Learned estimates of DFT results for real and hypothetical materials.

SnWBr2 (Cmcm) was studied in ML-DFT-r2SCAN, where its ρ(300 K) equals 66 μΩ·cm. Within ML-DFT-r2SCAN, amorphous B51Ti38Al11 oxide (remark: a learned potential made the glass) is found to have a total dielectric constant (electronic + ionic) of 10.1. Within ML-DFT-HSE06, In2Te (Cmcm) is found to have a formation enthalpy of -0.24 eV/atom. A single lanthanum impurity atom in elemental rhodium (Rh) was studied in ML-DFT-r2SCAN, where its solution enthalpy referenced to the pure solute element equals 0.44 eV.